Surrogate-model predictions

Pm-3m TaIr3(110)/Pm-3m ScRh3(110) interface by ML-predicted r2SCAN+rVV10 → work of separation 6.9 J/m²
Fm-3m VN(100)/Fm-3m Ag(110) interface by ML-predicted r2SCAN+rVV10 → work of separation 1.4 J/m²
Pm-3m TiRu(110)/R-3m B6P(10-11) interface by ML-predicted r2SCAN+rVV10 (remark: this method failed a lab check: work of separation) → work of separation 5.1 J/m²
P63/mmc Re(0001)/I41/a BaMoO4(101) interface by ML-predicted r2SCAN+rVV10 (remark: this method failed a lab check: work of separation) → work of separation 0.8 J/m²
Fddd TiSi2(010)/Im-3m W(110) interface by ML-predicted r2SCAN+rVV10 → work of separation 4.2 J/m²
Pm-3n V3Si(100) on Pm-3m Ti3AlC(100) by ML-predicted r2SCAN+rVV10 → work of separation 3.7 J/m²
Re(0001) on Ti-ended Ti3AlC2(0001) (312 MAX structure) by ML-predicted r2SCAN+rVV10 (remark: this method has passed no lab check, and failed one on pairs that react) → work of separation 5.2 J/m²
Re(0001)–NbSi2(0001) interface by ML-predicted r2SCAN+rVV10 (remark: this method has passed no lab check, and failed one on pairs that react) → work of separation 4.5 J/m²
P-3m1 HfS2(0001)/P4/nmm CaHCl(001) interface by ML-predicted r2SCAN+rVV10 → work of separation 0.2 J/m²
I4/mmm Cs2HgO2(101)/Pm-3m TlBr(110) interface by ML-predicted r2SCAN+rVV10 → work of separation 0.4 J/m²
P6/mmm LaGa2(0001) on Pm-3m NdCd(100) by ML-predicted r2SCAN+rVV10 → work of separation 2.5 J/m²
R-3m Sb(0001) on P4/mmm NbIr(101) by ML-predicted r2SCAN+rVV10 → work of separation 1.7 J/m²
P2/c InTaO4(010) on P42/nmc ZrO2(100) by ML-predicted r2SCAN+rVV10 → work of separation 1.7 J/m²
Cmce Ga(100) on Cmcm LaRh(001) by ML-predicted r2SCAN+rVV10 → work of separation 2.4 J/m²
P63/mmc AuSn(0001)/Im-3m W(110) interface by ML-predicted r2SCAN+rVV10 → work of separation 3.2 J/m²
C2 Ni5Ge3(100) on Pm-3m NbRh3(110) by ML-predicted r2SCAN+rVV10 → work of separation 4.1 J/m²